Surrogate-model predictions

At the ML-HSE level, the Lu_Ga-Mg_Ga associate in gallium nitride shows a binding energy of the complex for Lu_Ga⁰ + Mg_Ga⁰ -> (Lu_Ga–Mg_Ga)⁰ (> 0 is attractive) of 0.09 eV.

At the surrogate HSE level, Cl on C's site next to interstitial Co in 4H-SiC (space group P63mc) shows a binding energy of the complex for Cl_C⁺ + Coᵢ⁺ -> (Cl_C–Coᵢ)²⁺ (> 0 is attractive) of 0.8 eV.

According to estimated HSE, the Ca_Ti-Zn_Ti associate in rutile titanium dioxide has a binding energy of the complex for Fermi level at the host's own trapped hole's level (> 0 is attractive) of 0.66 eV.

At the ML-estimated HSE level, the Mg_Zr-V_Zr associate in m-zirconia shows a binding energy of the complex for Mg_Zr²⁻ + V_Zr⁰ -> (Mg_Zr–V_Zr)²⁻ (> 0 is attractive) of 0.6 eV.

According to ML-predicted HSE, the V_Se-Fᵢ associate in zinc selenide has a binding energy of the complex for V_Se⁰ + Fᵢ⁻ -> (V_Se–Fᵢ)⁻ (> 0 is attractive) of 0.82 eV.

According to surrogate HSE, a Zn substitutional paired with the vanadium interstitial in silicon has a binding energy of the complex for Zn_Si⁻ + vanadiumᵢ²⁺ -> (Zn_Si–vanadiumᵢ)⁺ (> 0 is attractive) of 1.96 eV.

According to estimated HSE, Ba on Zr's site next to Li on Zr's site in HfZrO4 (space group Pc) (an ordered alloy) has a binding energy of the complex for Ba_Zr²⁻ + Li_Zr⁻ -> (Ba_Zr–Li_Zr)³⁻ (> 0 is attractive) of 1.27 eV.

At the ML-estimated HSE level, the Sc_Hf-Si_Hf associate in monoclinic hafnium oxide (space group P2₁/c) shows a binding energy of the complex for Sc_Hf⁻ + Si_Hf⁰ -> (Sc_Hf–Si_Hf)⁻ (> 0 is attractive) of 0.25 eV.